At the ML-r2SCAN with HSE06 band edges level, the Rh2Sn–O-terminated diamond (100) interface (remark: this method failed a lab check) shows an electron injection barrier of 2.88 eV.
At the ML-r2SCAN with HSE06 band edges level, the Pt3Sn–diamond (110) interface (remark: this method failed a lab check) shows an electron injection barrier of 4.08 eV.
According to ML-r2SCAN with HSE06 band edges, the RhGa–aluminum arsenide (001) interface (remark: this method failed a lab check) has an electron injection barrier of 0.95 eV.
According to ML-r2SCAN with HSE06 band edges, the TiIr–zinc oxide (0001) interface (remark: this method failed a lab check) has an electron injection barrier of -0.62 eV.
According to ML-r2SCAN with HSE06 band edges, the YZn12–Cd2SeTe (110) interface (remark: this method failed a lab check) has an electron injection barrier of -0.13 eV.
At the ML-r2SCAN with HSE06 band edges level, the nickel monophosphide–silicon (100) interface, with segregated Ge (remark: this method failed a lab check) shows an electron injection barrier of 0.53 eV.
According to ML-r2SCAN with HSE06 band edges, Pd2B on BAs(001) (remark: this method failed a lab check) has an electron injection barrier of 1.38 eV.
At the ML-r2SCAN with HSE06 band edges level, the ZrCr2–In2AsP (001) interface (remark: this method failed a lab check) shows an electron injection barrier of -0.05 eV.
At the ML-r2SCAN with HSE06 band edges level, the VPt–zinc telluride (110) interface (remark: this method failed a lab check) shows an electron injection barrier of 1.11 eV.
At the ML-r2SCAN with HSE06 band edges level, the MoRh3–β-Ga2O3 (001) interface (remark: this method failed a lab check) shows an electron injection barrier of 0.89 eV.
According to ML-r2SCAN with HSE06 band edges, the titanium monoantimonide–gallium nitride (10-10) interface (remark: this method failed a lab check) has an electron injection barrier of 0.39 eV.
At the ML-r2SCAN with HSE06 band edges level, the HfGa3–4H-SiC (0001) interface (remark: this method failed a lab check) shows an electron injection barrier of 1.19 eV.
According to ML-r2SCAN with HSE06 band edges, the Y3Au2–gallium nitride (000-1) interface (remark: this method failed a lab check) has an electron injection barrier of 0.58 eV.
According to ML-r2SCAN with HSE06 band edges, the AuZn–6H-SiC (0001) interface (remark: this method failed a lab check) has an electron injection barrier of 1.32 eV.
At the ML-r2SCAN with HSE06 band edges level, the cobalt–silicon (110) interface, with segregated O (remark: this method failed a lab check) shows an electron injection barrier of 0.57 eV.
At the ML-r2SCAN with HSE06 band edges level, the nickel disilicide–6H-SiC (0001) interface (remark: this method failed a lab check) shows an electron injection barrier of 0.82 eV.
According to ML-r2SCAN with HSE06 band edges, the dinickel silicide–AlGaN2 (10-10) interface (remark: this method failed a lab check) has an electron injection barrier of 1.79 eV.
According to ML-r2SCAN with HSE06 band edges, the calcium monosilicide–diamond (111) interface (remark: this method failed a lab check) has an electron injection barrier of 3.92 eV.
According to ML-r2SCAN with HSE06 band edges, CaAu5 on Si(111), with segregated Ga (remark: this method failed a lab check) has an electron injection barrier of 0.67 eV.
According to ML-r2SCAN with HSE06 band edges, the yttrium monosilicide–germanium (110) interface (remark: this method failed a lab check) has an electron injection barrier of 0.56 eV.
At the ML-r2SCAN with HSE06 band edges level, the CaAg–β-Ga2O3 (-201) interface (remark: this method failed a lab check) shows an electron injection barrier of -0.22 eV.
At the ML-r2SCAN with HSE06 band edges level, BeCo on Si(111), with segregated Mg (remark: this method failed a lab check) shows an electron injection barrier of 0.47 eV.
According to ML-r2SCAN with HSE06 band edges, Nb3Au on AlN(000-1) (remark: this method failed a lab check) has an electron injection barrier of 1.91 eV.
At the ML-r2SCAN with HSE06 band edges level, the TaPt3–cadmium sulfide (10-10) interface (remark: this method failed a lab check) shows an electron injection barrier of 0.31 eV.